These calculated values have been blurred a little, so none is exact.

The value we adopt for the approximate DFT-HSE06 energy relative to the main interface site (in place of Ge, in the second atomic layer of Si0.5Ge0.5) of substitutional As on Ge or Si sites at the Si$_{0.5}$Ge$_{0.5}$/Ge(001) interface (1.55×10¹⁴/cm²) (remark: the alloy is an ordered stand-in) is about 0.0 eV.
Applied to the Ge/Si(001) heterostructure with an interfacial Ge or Si atom replaced by Pb (1.69×10¹⁴/cm²), approximate DFT-r2SCAN gives the energy relative to the main interface site (in place of Si, in the sixth atomic layer of Si) as 0.1 eV.
The energy relative to the main interface site (in place of Si, in the first atomic layer of Si) obtained with approximate DFT-r2SCAN for substitutional Sb on Ge or Si sites at the Si$_{0.75}$Ge$_{0.25}$/Si(110) interface (1.19×10¹⁴/cm²) (remark: the alloy is an ordered stand-in) is 0.00 eV.
Property: energy relative to the main interface site (in place of Ga, in the interior of In0.5Ga0.5P); system: Fe replacing Al, Ga or In at the interface of In$_{0.5}$Al$_{0.5}$P grown on (001) In$_{0.5}$Ga$_{0.5}$P (1.55×10¹⁴/cm²); approximate DFT-HSE06 value: about -0.02 eV.
Method: approximate DFT-HSE06; property: energy relative to the main interface site (as an interstitial, in the interior of Si0.5Ge0.5); structure: Li_i at the Si$_{0.5}$Ge$_{0.5}$/Ge(001) heterointerface (1.55×10¹⁴/cm²) (remark: the alloy is an ordered stand-in); value: about -0.09 eV.
The short answer is that the approximate DFT-r2SCAN energy relative to the main interface site (as an interstitial, in the interior of Si) for O as an interstitial at the interface of Si0.75Ge0.25 on Si(110) (1.19×10¹⁴ per cm²) (remark: the alloy is an ordered stand-in) is about 0.13 eV.
The table lists the approximate DFT-r2SCAN energy relative to the main interface site (in place of Si, in the second atomic layer of Si0.5Ge0.5) for substitutional Ga on Ge or Si sites at the Si$_{0.5}$Ge$_{0.5}$/Si(001) interface (1.69×10¹⁴/cm²) (remark: the alloy is an ordered stand-in) as 0.01 eV.
Method: approximate DFT-r2SCAN; property: energy relative to the main interface site (in place of Si, in the sixth atomic layer of Si); structure: substitutional As on Ge or Si sites at the Si$_{0.75}$Ge$_{0.25}$/Si(001) interface (1.69×10¹⁴/cm²) (remark: the alloy is an ordered stand-in); value: 0.01 eV.
Q: What is the approximate DFT-r2SCAN energy relative to the main interface site (in place of Ga, in the second atomic layer of GaAs) for Mg in place of Ga or In at the interface of In0.5Ga0.5P on GaAs(001) (1.56×10¹⁴ per cm²)? A: about 0.14 eV.
The approximate DFT-r2SCAN number for the energy relative to the main interface site (in place of Si, in the interior of Si) of the Ge/Si(110) heterostructure with an interfacial Ge or Si atom replaced by Tl (1.59×10¹⁴/cm²) is about 0.33 eV.
For the energy relative to the main interface site (as an interstitial, in the interface) for the Br interstitial at the interface between the Si layer and the underlying Si$_{0.75}$Ge$_{0.25}$(001) (1.66×10¹⁴/cm²) (remark: the alloy is an ordered stand-in), the approximate DFT-r2SCAN value is 0.02 eV.
What does approximate DFT-r2SCAN give for the energy relative to the main interface site (as an interstitial, in the interior of Si0.75Ge0.25) of F_i at the Si$_{0.75}$Ge$_{0.25}$/Si(110) heterointerface (1.19×10¹⁴/cm²) (remark: the alloy is an ordered stand-in)? about 0.0 eV.
When substitutional Be on the Al or Ga site at the AlN/GaN(0001) heterointerface (2.85×10¹⁴/cm²) is treated with approximate DFT-HSE06, the energy relative to the main interface site (in place of Ga, in the interior of GaN) is about 0.1 eV.
